Machine-learning estimates, not calculations

silicon, Au on the Si sublattice in the first coordination shell of a single Zn atom replacing Si
functional: ML-estimated HSE06
binding energy for all-neutral constituents: 1.68 eV

ZnTe [F-43m], substitutional Mg on the Zn sublattice diffusing with a Zn vacancy, q = -2, zinc-blende
functional: ML-HSE06
long-range migration barrier: 1.28 eV

monoclinic HfO2 [P21/c], interstitial Hf atom next to one H atom in an interstitial position
functional: ML-HSE06
remark: shallow levels aren't counted
position of the +5/+3 level above the VBM: 2.75 eV

monoclinic ZrO2 [P21/c], C_O-I_O complex
functional: surrogate HSE06
remark: shallow levels aren't counted
transition level for +3/+1 relative to the VBM: 2.69 eV